Surrogate-model predictions

Within ML-predicted HSE06, the Fe interstitial complexed with C at the S position (Fe_i–C_S) in tungstenite (WS2) [P6_3/mmc, No. 194] is found to have a binding energy Eb for C_S^{-} + Fe_i^{+} -> (C_S-Fe_i)^{0} (> 0 is attractive) of 1.98 eV.

The Co interstitial complexed with Sb at a substitutional site (Co_i–Sb_Ge) in Ge was studied in ML-HSE06, where its binding energy Eb for neutral pair from neutral constituents (> 0 is attractive) equals -0.15 eV.

Within surrogate r2SCAN, In interstitial migration in zircon-type ZrSiO4 [I4_1/amd, No. 141] (charge state +3) is found to have a migration barrier of 0.36 eV.

Within estimated HSE06, interstitial Cl next to interstitial H in h-BN [P63/mmc] is found to have a binding energy Eb for Cl_i^{+} + H_i^{-} -> (Cl_i-H_i)^{0} (> 0 is attractive) of 2.96 eV.

The C interstitial complexed with Ca at the Ga position (C_i–Ca_Ga) in GaN was studied in ML-estimated HSE06, where its binding energy Eb for Ca_Ga^{-} + C_i^{0} -> (Ca_Ga-C_i)^{-} (> 0 is attractive) equals 0.59 eV.

Within ML-HSE06, Bi on Ge's site next to Ga on Ge's site in zinc-blende SiGe [F-43m] (an ordered alloy) is found to have a binding energy Eb for Bi_Ge^{+} + Ga_Ge^{-} -> (Bi_Ge-Ga_Ge)^{0} (> 0 is attractive) of 0.32 eV.

W at the In position complexed with W at the In position (WIn–WIn) in InGaZnO4 [P2/m, No. 10] (ordered alloy structure) was studied in estimated HSE06, where its binding energy Eb for W_In^{2+} + W_In^{2+} -> (W_In-W_In)^{4+} (> 0 is attractive) equals -0.74 eV.

The Cr interstitial complexed with a Mo vacancy (Cr_i–V_Mo) in 2H-MoS2 was studied in ML-estimated HSE06 (remark: shallow levels aren't counted), where its Ec − ε(+/0) equals 1.41 eV.